Rough figures, taken from calculations and perturbed at random

approximate r2SCAN run on HfO2 (space group Pca21), Ru atom at an interstitial site in the +2 charge state, polar orthorhombic finished: activation energy for migration (along [0 0 1]) = 3.28 eV